Surrogate-model predictions

Calculations on orthorhombic Nb5B6(010)/cubic HfB12(100) with ML-predicted r2SCAN+rVV10 yield a work of separation W_sep of 4.88 J/m2.

With ML-predicted r2SCAN+rVV10, we obtain for cubic ScAl3(100)/orthorhombic KNbO3(010) (remark: this method failed a lab check: work of separation) a work of separation W_sep of 1.36 J/m2.

With ML-predicted r2SCAN+rVV10, we obtain for Pm-3m ErMg(111) on Fm-3m Ir2P(100) a work of separation W_sep of 4.63 J/m2.

Calculations on cubic PdSb2(100)/cubic YPtSb(100) with ML-predicted r2SCAN+rVV10 (remark: this method failed a lab check: work of separation) yield a work of separation W_sep of 1.72 J/m2.

With ML-predicted r2SCAN+rVV10, we obtain for rhombohedral InSe(0001)/cubic LiZnN(100) a work of separation W_sep of 0.46 J/m2.

Calculations on tetragonal Ta2Se(001)/rhombohedral ZnSnF6(11-20) with ML-predicted r2SCAN+rVV10 (remark: this method failed a lab check: work of separation) yield a work of separation W_sep of 0.47 J/m2.

Calculations on cubic Pt(111)/trigonal Li2ZrF6(10-10) with ML-predicted r2SCAN+rVV10 (remark: this method failed a lab check: work of separation) yield a work of separation W_sep of 0.43 J/m2.

With ML-predicted r2SCAN+rVV10, we obtain for P63/mmc Ti2AlC(0001) on P43212 Cu2S(100) (remark: this method failed a lab check: work of separation) a work of separation W_sep of 2.91 J/m2.

Calculations on cubic LaRh2(100)/monoclinic La2Si2O7(011) with ML-predicted r2SCAN+rVV10 (remark: this method failed a lab check: work of separation) yield a work of separation W_sep of 2.03 J/m2.

Calculations on cubic LiGa(111)/cubic HfRu(110) with ML-predicted r2SCAN+rVV10 yield a work of separation W_sep of 2.2 J/m2.

Calculations on rhombohedral LaAlO3(0001)/tetragonal MgH2(101) with ML-predicted r2SCAN+rVV10 yield a work of separation W_sep of 1.55 J/m2.

With ML-predicted r2SCAN+rVV10, we obtain for monoclinic Ba2TiO4(001)/orthorhombic Cu2CdSiS4(010) a work of separation W_sep of 0.58 J/m2.